Machine-learning estimates, not calculations

* P-6m2 MoP(0001) on Pm-3m Ca3PN(110): surrogate r2SCAN+rVV10 (remark: this method failed a lab check: work of separation) ideal work of separation (W_sep) 1.36 J/m²
* Y(0001) on Sr-ended SrVO3(001) (cubic perovskite structure): surrogate r2SCAN+rVV10 (remark: this method has passed no lab check, and failed one on pairs that react) separation work 1.36 J/m²
* wurtz-stannite Cu₂HgSiSe₄ (010) on top of orthorhombic Ag₃AsS₄ (010): surrogate r2SCAN+rVV10 ideal work of separation (W_sep) 0.68 J/m²
* Y(0001) on CaWO4(001) (scheelite structure): surrogate r2SCAN+rVV10 (remark: this method failed a lab check: a work of adhesion's change between two substrates) separation work 1.75 J/m²
* cubic SrF₂ (110) on top of orthorhombic K₂S₃ (100): surrogate r2SCAN+rVV10 ideal work of separation (W_sep) 0.33 J/m²
* Pm-3m LaPd3(110) on P63/mmc Re(0001): surrogate r2SCAN+rVV10 ideal work of separation (W_sep) 3.47 J/m²
* Fd-3m LaRu2(111) on P63/mmc Ru(10-11): surrogate r2SCAN+rVV10 ideal work of separation (W_sep) 3.61 J/m²
* cubic Ca (110) on top of marcasite-type OsSb₂ (110): surrogate r2SCAN+rVV10 (remark: this method failed a lab check: work of separation) ideal work of separation (W_sep) 2.11 J/m²
* tetragonal Ti₂N (110) on top of tetragonal Pr₂O₂Te (101): surrogate r2SCAN+rVV10 (remark: this method failed a lab check: work of separation) ideal work of separation (W_sep) 2.11 J/m²
* hexagonal MgB₂ (101̄1) on top of rutile RuO₂ (101): surrogate r2SCAN+rVV10 ideal work of separation (W_sep) 3.58 J/m²
* P63/mmc Tc(10-11) on I-4 ZnGa2Se4(001): surrogate r2SCAN+rVV10 (remark: this method failed a lab check: work of separation) ideal work of separation (W_sep) 2.9 J/m²
* Hf(0001) on HfGeO4(001) (scheelite structure): surrogate r2SCAN+rVV10 (remark: this method failed a lab check: a work of adhesion's change between two substrates) separation work 3.58 J/m²
* Be (0001)/CaCO₃ (101̄4) stack: surrogate r2SCAN+rVV10 (remark: this method failed a lab check: a work of adhesion's change between two substrates) separation work 0.68 J/m²
* TiN (001)/Sr₂TiO₄ (001) stack: surrogate r2SCAN+rVV10 (remark: this method failed a lab check: a work of adhesion's change between two substrates) separation work 0.93 J/m²
* Ti (0001)/YVO₄ (100) stack: surrogate r2SCAN+rVV10 (remark: this method failed a lab check: a work of adhesion's change between two substrates) separation work 2.9 J/m²
* orthorhombic Sb₂S₃ (100) on top of tetragonal AlInP₂ (112) [zincblende (110)]: surrogate r2SCAN+rVV10 ideal work of separation (W_sep) 0.43 J/m²
* β-Mo₂N (100) on top of cubic RbAu (100): surrogate r2SCAN+rVV10 (remark: this method failed a lab check: work of separation) ideal work of separation (W_sep) 1.25 J/m²
* P4132 Ta3Al2C(100) on Fm-3m MgS(100): surrogate r2SCAN+rVV10 (remark: this method failed a lab check: work of separation) ideal work of separation (W_sep) 1.33 J/m²
* CuPd (110)/W₂C (101) stack: surrogate r2SCAN+rVV10 (remark: this method has passed no lab check, and failed one on pairs that react) separation work 3.73 J/m²
* cubic CdTe (111)B on top of monoclinic Te₂O₅ (100): surrogate r2SCAN+rVV10 ideal work of separation (W_sep) 0.98 J/m²
* P63/mmc Re(10-11) on Pm-3m TmTl(111): surrogate r2SCAN+rVV10 ideal work of separation (W_sep) 3.12 J/m²
* tetragonal ThOTe (001) on top of hexagonal BN (0001): surrogate r2SCAN+rVV10 ideal work of separation (W_sep) 0.29 J/m²
* cubic HoTl (110) on top of hexagonal CdS (112̄0): surrogate r2SCAN+rVV10 (remark: this method failed a lab check: work of separation) ideal work of separation (W_sep) 1.42 J/m²
* orthorhombic CoB (001) on top of 4H SiC (101̄0): surrogate r2SCAN+rVV10 (remark: this method failed a lab check: work of separation) ideal work of separation (W_sep) 3.78 J/m²
* P6222 TaGe2(10-10) on P6/mmm YCu5(10-10): surrogate r2SCAN+rVV10 ideal work of separation (W_sep) 2.98 J/m²
* hexagonal NiAs (101̄0) on top of tetragonal WSi₂ (001): surrogate r2SCAN+rVV10 ideal work of separation (W_sep) 1.89 J/m²
* orthorhombic TiGe₂ (001) on top of hexagonal Pt₂B (0001): surrogate r2SCAN+rVV10 ideal work of separation (W_sep) 3.65 J/m²
* monoclinic ZnSiO₃ (110) on top of orthorhombic Sr₂Si (100): surrogate r2SCAN+rVV10 ideal work of separation (W_sep) 1.36 J/m²
* P6/mmm BaAg5(10-10) on Pnma ScAlO3(100): surrogate r2SCAN+rVV10 (remark: this method failed a lab check: work of separation) ideal work of separation (W_sep) 1.06 J/m²
* cubic Ir (100) on top of cubic BeS (100): surrogate r2SCAN+rVV10 (remark: this method failed a lab check: work of separation) ideal work of separation (W_sep) 2.09 J/m²
* tetragonal WB (112) on top of cubic NbN (100): surrogate r2SCAN+rVV10 ideal work of separation (W_sep) 3.35 J/m²
* Pca21 CoAsS(120) on C2/c ZnSiO3(110): surrogate r2SCAN+rVV10 ideal work of separation (W_sep) 0.62 J/m²